Predictions of a model fitted to DFT for materials that may not exist:

Compound & Symmetry & Case & Method & Remark & Result \\
\hline
a-Si$_{0.5}$Sb$_{0.18}$Te$_{0.32}$ & - & - & ML-r²SCAN with HSE06's shift & a learned potential made the glass; this method failed a lab check & predicted E$_g$ (Tauc) 0.75 eV \\
Os(0001)/orthorhombic perovskite-type LaInO$_3$(001) stack & - & - & ML-r²SCAN+rVV10 & this method failed a lab check & W$_{sep}$ 2.15 J/m^2 \\
HfRu2Se2 & I4/mmm & - & ML-DFT-r2SCAN & - & bulk resistivity at room temperature 52 μΩ·cm \\
Hf$_2$GaAs$_2$O$_{10}$ & #64 & at T = 300 K & ML-DFT-r2SCAN & - & lattice thermal conductivity κ$_l$ in the absence of isotopic disorder 4.8 W/mK \\
Mo$_3$S$_7$ & #8 & - & ML-r²SCAN+rVV10 & - & m$_e$* 1.27 m0 \\
GeSn (9.375% Sn)/SiGe (65.625% Ge) heterojunction, (110) orientation, at the in-plane lattice constant of Ge & - & - & ML-HSE06 + SOC & this method failed a lab check & valence band offset (Ge$_{0.90625}$Sn$_{0.09375}$ relative to Si$_{0.34375}$Ge$_{0.65625}$) 0.44 eV \\
In$_{0.125}$Ga$_{0.875}$As$_{0.125}$Sb$_{0.875}$/Al$_{0.8125}$Ga$_{0.1875}$As$_{0.25}$Sb$_{0.75}$ heterojunction, (110) orientation, at the in-plane lattice constant of AlAs$_{0.1875}$Sb$_{0.8125}$ & - & - & ML-HSE06 + SOC & this method failed a lab check & conduction band offset (Al$_{0.8125}$Ga$_{0.1875}$As$_{0.25}$Sb$_{0.75}$ relative to In$_{0.125}$Ga$_{0.875}$As$_{0.125}$Sb$_{0.875}$) 0.54 eV \\
a-Al$_{0.54}$Hf$_{0.32}$Ga$_{0.14}$O$_{1.66}$ & - & - & ML-r²SCAN+rVV10 & a learned potential made the glass & volumetric mass density 5.88 g/cm³ \\
ZnTiO3 & R3c & - & ML-DFT-r2SCAN & - & optical dielectric constant 5.57 \\
a-Sn$_{0.49}$Al$_{0.34}$Ge$_{0.17}$O$_{1.83}$ & - & - & ML-r²SCAN+rVV10 & a learned potential made the glass & energy of formation -2.17 eV/atom \\
Ti$_{10}$Ge$_3$Sb$_3$ & #189 & (10$\bar{1}$2)-oriented surface & ML-DFT-r2SCAN & - & work function Φ 4.10 eV \\
C$_{12}$H$_{10}$BiO$_3$Se & #4 & - & ML-r²SCAN+rVV10 & - & effective mass of holes 4.8 m0 \\
BaSnN & #63 & neutral N vacancy, nitrogen-rich environment & ML-r²SCAN+rVV10 & - & energy of formation 0.68 eV \\
β-AlGaO$_3$/β-Ga$_2$O$_3$ heterojunction, (010) orientation, at the in-plane lattice constant of β-Al$_{1.5}$Ga$_{0.5}$O$_3$ & - & - & an ML model of a dielectric-dependent hybrid + SOC & this method failed a lab check & valence band offset (β-AlGaO$_3$ relative to β-Ga$_2$O$_3$) -0.01 eV \\
Tb$_3$Lu$_3$Mg$_6$Zn$_2$Ir$_2$Au$_2$ & #174 & - & ML-DFT-r2SCAN & - & elastic shear modulus 29.8 GPa \\
a-Si$_{0.53}$La$_{0.2}$Sc$_{0.16}$Ti$_{0.11}$O$_{1.82}$ & - & - & ML-DFT-r2SCAN & a learned potential made the glass & ΔE$_f$ -3.23 eV/atom \\